- ErCuS<sub>2</sub> in C2/c, temperature: 300: ML-r²SCAN+rVV10 isotope-pure κ<sub>ph</sub> at T = 300 K, averaged over directions (BTE, r2SCAN) 1.91 W/m·K
- Sr3Au8Sn3 in Pnnm: ML-r²SCAN formation energy -0.58 eV per atom
- thallium indium telluride (TlInTe<sub>2</sub>) in I4/mcm, In monovacancy (V<sub>In</sub>), defect formation energy minimized over growth conditions: ML-r²SCAN with HSE06 band edges (remark: further charges may be stable) formation energy with the Fermi level at midgap 0.94 eV
- Ni4B3 on In2AsP(001): ML-r²SCAN interface energy per unit area 1.15 J/m2
- LiTl₂USe₄ in P2/m, Nb(U) center: ML-HSE (remark: further charges may be stable) E(+/0) - E<sub>VBM</sub> 0.46 eV
- CaLaY<sub>2</sub>Te<sub>4</sub> in Cmcm: ML-r²SCAN+rVV10 Drude plasma frequency 2.74 eV
- ZnGa<sub>3</sub>GeP<sub>5</sub> in C222<sub>1</sub>: ML-HSE predicted band gap 2.00 eV
- C<sub>5</sub>H<sub>8</sub>ClNO<sub>3</sub> in P2<sub>1</sub>2<sub>1</sub>2<sub>1</sub>: ML-r²SCAN+rVV10 effective mass (holes) 9.1 m_0
- CoRhCl<sub>6</sub> in I4<sub>1</sub>/amd: ML-r²SCAN+U+rVV10 formation energy -0.73 eV per atom
- Au6Zn2Si in Imm2: ML-r²SCAN, quasi-harmonic to first order r2SCAN-calculated average linear thermal expansivity at T = 300 K 17.9 10⁻⁶/K
- glassy Al<sub>2</sub>O<sub>3</sub>-SrO-SiO<sub>2</sub>-TiO<sub>2</sub> (molar ratio 47.1:36.8:11.8:4.4): ML-r²SCAN (remark: a learned potential made the glass) predicted E<sub>g</sub> including tail states 3.79 eV
- NbN(100)–1L PtS<sub>2</sub> interface: ML-r²SCAN+rVV10 rigid work of separation 1.98 J/m2
- C9H7AgN2 in P21: ML-r²SCAN ε<sub>s</sub> 4.33
- C2/m As2Te3(201) on P63mc ZnS(10-10) [4H polytype]: ML-r²SCAN+rVV10 with HSE06 band edges E<sub>v</sub>(As<sub>2</sub>Te<sub>3</sub>) - E<sub>v</sub>(ZnS) 1.04 eV
- Cs<sub>6</sub>As<sub>18</sub>P<sub>3</sub>S(210) surface in Pnma: ML-r²SCAN+rVV10 surface formation energy 0.24 J/m2
- Li<sub>2</sub>NiO<sub>3</sub> in P2<sub>1</sub>2<sub>1</sub>2<sub>1</sub>: ML-r²SCAN, quasi-harmonic to first order r2SCAN-calculated average linear thermal expansivity at T = 300 K 15.0 10⁻⁶/K
- SrPd<sub>2</sub> in Fd-3m: ML-r²SCAN, quasi-harmonic to first order r2SCAN-calculated average linear thermal expansivity at T = 300 K 14.1 10⁻⁶/K
- hexagonal MoTe<sub>2</sub>(0001) contacted by cubic Mo<sub>3</sub>Ga(100): ML-r²SCAN+rVV10 with HSE06 band edges (remark: this method failed a lab check) n-type Schottky barrier 0.41 eV
- Lu₃AgSnS₇ in P6₃: ML-r²SCAN ε<sub>s</sub> 14.9
- CuAuSe(11-1) surface in C2/m: an ML model of the study of adsorption in HSE06 (starting from r²SCAN's structures) adsorption energy E<sub>ads</sub> of OH calculated with the HSE06 hybrid functional 1.29 eV
- Na<sub>3</sub>DyV<sub>2</sub>O<sub>8</sub> in P-3m1: ML-r²SCAN (remark: without LO-TO splitting) top zone-centre optical mode 969 cm⁻¹
- Si4H5N3S in P-1: ML-r²SCAN+rVV10 effective mass (holes) 4.0 m_0
- Sr<sub>2</sub>Ir<sub>2</sub>Ge in C2/c, migration of the Sr vacancy, path: the easiest: ML-r²SCAN on a learned potential's paths diffusion energy barrier 0.84 eV
- Cu3GeSi2O9 in P-1: ML-r²SCAN+U rigidity modulus 39.5 GPa
- MgMnZnS3 in C2: ML-r²SCAN (remark: without LO-TO splitting) top zone-centre optical mode 342 cm⁻¹
- BiAsS<sub>3</sub> in Pnma: ML-r²SCAN electronic contribution to the dielectric constant from r2SCAN 11.8
- Ba<sub>7</sub>Sc<sub>3</sub>Ga<sub>3</sub>SnS<sub>17</sub> in Cmc2<sub>1</sub>: ML-r²SCAN+rVV10 effective mass (holes) 2.24 m_0
- amorphous La52Y30Si18 oxide: ML-r²SCAN (remark: a learned potential made the glass) predicted E<sub>g</sub> including tail states 4.13 eV
- La3LuScAl3O12 in P-1: ML-DD-RSH-CAM with spin-orbit coupling predicted band gap 7.34 eV
- MoO3 in Fd-3m, (211) surface: ML-r²SCAN ionisation energy 8.35 eV
- Ba<sub>0.5</sub>Pb<sub>0.5</sub>ZrO<sub>3</sub>/PbSnO<sub>3</sub>, pseudomorphic on LaScO<sub>3</sub>(001): an ML model of a dielectric-dependent hybrid + SOC (remark: this method failed a lab check) E<sub>c</sub>(PbSnO<sub>3</sub>) - E<sub>c</sub>(Ba<sub>0.5</sub>Pb<sub>0.5</sub>ZrO<sub>3</sub>) -1.21 eV
- CaPdGa<sub>2</sub>Si in Cmcm: ML-r²SCAN K<sub>0</sub> 87 GPa